We used a machine-learned model to estimate what the named method would give for every value below; these are not calculations or measurements. Some random noise has been added.

For the total complex binding energy (summed formation energies of the neutral constituents minus that of the neutral cluster) of a cluster of two Se and two Si substituted next to a vacancy in diamond-cubic Ge (Fd-3m), surrogate HSE06 yields 4.7 eV.
As for CuAu(101) on NaF(001) (rock salt type) with an amount of O equivalent to 0.45 ML between them (remark: this method failed a lab check: a work of adhesion's change between two substrates), the relaxed work of separation (impurity left on the energetically preferred surface) with surrogate r²SCAN+rVV10 comes out at 0.3 J m⁻².
Next is the H interstitial held at the dopant-decorated vacancy GeV in diamond cubic silicon, where surrogate HSE06 puts the attachment energy (one extra neutral interstitial joining a neutral cluster, positive if bound) at 2.32 eV.
The surrogate r²SCAN functional places the segregation energy (negative when the best interface site is more stable than a site inside the semiconductor) for one As atom in place of a host Ge atom in the interfacial region of Pt2Ga3 (relaxed from COD 7221119)/Ge(100) (remark: an idealized interface) at -1.0 eV.
With exchange and correlation described by surrogate r²SCAN, the segregation energy per dopant atom for Ga substituting for Si at the interface between ErSb and Si(110) (remark: an idealized interface) is about -0.7 eV.
As for a film of Cu(001) on HfO2(110) (polar orthorhombic hafnia structure) with F at 0.50 monolayer coverage at the interface (remark: this method failed a lab check: a work of adhesion's change between two substrates), the interfacial work of separation (both surfaces relaxed, impurity retained by the one that binds it more strongly) with surrogate r²SCAN+rVV10 comes out at about 1.5 J m⁻².
The surrogate r²SCAN+rVV10 value of the relaxed interfacial work of separation for the Os(0001)/Pd2Si(11-21) (Fe2P type) interface with 3.8e14 Cl atoms per square centimetre (remark: this method has passed no lab check, and failed one on pairs that react) is about 1.64 J m⁻².
The surrogate r²SCAN functional places the segregation energy for one Mo atom in an interstitial position at the IrO2 (rutile type)/Si(110) interface (remark: an idealized interface) at -0.82 eV.
Here the relaxed separation work (lower of the values for leaving the impurity on the film or on the substrate) for the Ir(001)/TiO2-terminated BaTiO3(001) (cubic perovskite type) stack with H at 0.56 monolayer coverage between the layers (remark: this method failed a lab check: a work of adhesion's change between two substrates) is given by surrogate r²SCAN+rVV10 as 1.0 J m⁻².
This section concerns substitutional Ga on the Si site at the buried interface of Al2Hf2O7-covered Si(100) (remark: an idealized interface; a learned potential made the glass), whose segregation energy (final minus initial energy as the dopant leaves the semiconductor interior for the best interface site) in surrogate r²SCAN is about 0.6 eV.
We consider a film of Au(001) on YF3(111) (β-YF3 type) with P at an areal density of 7.6 nm^-2 at the interface (remark: not checked against measurements), for which the surrogate r²SCAN separation energy per unit area (after relaxation, impurity kept on the side that minimizes the energy) is 0.0 J m⁻².
